ML estimates for materials that may not exist (not first-principles results)

NaCuAl2Te4 (Pc)
functional: ML-r2SCAN meta-GGA
vibrational free energy F_vib at T = 100 K: 20.5 meV/atom

MgSi(LuO3)2 (R-3, #148)
functional: ML-r2SCAN meta-GGA
vibrational free energy F_vib at T = 100 K: 72.2 meV/atom

MoTe (I-4m2)
functional: ML-r2SCAN meta-GGA
vibrational free energy F_vib at T = 100 K: 23.5 meV/atom

Nb5CSb3 (P63/mcm)
functional: ML-r2SCAN meta-GGA
vibrational free energy F_vib at T = 100 K: 33.6 meV/atom

Zn3SeTe2 (Cc, #9)
functional: ML-r2SCAN meta-GGA
vibrational free energy F_vib at T = 100 K: 18.6 meV/atom

YAg5 (C2/m, #12)
functional: ML-r2SCAN meta-GGA
vibrational free energy F_vib at T = 100 K: 11.1 meV/atom

WRh (Pm-3m, #221)
functional: ML-r2SCAN meta-GGA
vibrational free energy F_vib at T = 100 K: 24.5 meV/atom

Au2BeGa2 (P6_3/mmc, #194)
functional: ML-r2SCAN meta-GGA
vibrational free energy F_vib at T = 100 K: 24.1 meV/atom

thallium monoselenide (R3m, #160)
functional: ML-r2SCAN+rVV10
vibrational free energy F_vib at T = 100 K: 2.3 meV/atom

Ba2SrCuMn2H14 (C2/c, #15)
functional: ML-r2SCAN+U
vibrational free energy F_vib at T = 100 K: 142.2 meV/atom

YAgO3 (Pbcm)
functional: ML-r2SCAN meta-GGA
vibrational free energy F_vib at T = 100 K: 58.6 meV/atom

Sr3CuRuO6 (R-3c)
functional: ML-r2SCAN+U
vibrational free energy F_vib at T = 100 K: 49.9 meV/atom